Machine-learning estimates:

Calculations on the CuAu(101)–LiYF4(101) interface with ML-r²SCAN+rVV10 with HSE06 band edges yield an electron barrier of 4.54 eV.